Estimated by a model fitted to DFT

When fcc rhodium(111) on top of α-Pt₂Si(112) is calculated with ML-predicted r²SCAN+rVV10, the work of separation is 3.8 J/m².
When CsCl-type NdCd(110) on top of rhombohedral thallium bismuth telluride (101̄4) is calculated with ML-predicted r²SCAN+rVV10 (remark: this method failed a lab check: work of separation), the work of separation is 1.5 J/m².
When P6/mmm TaB2(10-11) on I4/mmm TiAl3(101) is calculated with ML-predicted r²SCAN+rVV10, the work of separation is 2.9 J/m².
We ran ML-predicted r²SCAN+rVV10 on Pm-3m AuZn(100) on Fm-3m Li3Sb(100) (remark: this method failed a lab check: work of separation) and found that its work of separation is 1.6 J/m².